A fitted model's guesses for known or invented materials.

CaYPd6B (space group F-43m) / ML-r2SCAN / plasma frequency ωp 3.16 eV